Surrogate-model predictions

crystal  space group  system  theory  result
A-La2O3  -  1NN complex of an extra F atom between lattice sites with Nb substituting for La  estimated HSE06  binding energy (positive if they attract) (Nb_La(+1) + F_i(-1) → Nb_La–F_i(0)) 0.53 eV
SiO2  P3221  Be_i^0, α-quartz  surrogate r2SCAN  migration energy 1.4 eV